Estimated by a model fitted to DFT

1. Al2O3 (R-3c), +2 state of Ba(i), corundum: surrogate r2SCAN migration barrier 3.16 eV
2. cubic BN, complex of Si replacing a B atom and Ta on the B site: surrogate HSE06 (remark: shallow levels aren't counted) position of the +2/+1 level above the VBM 3.28 eV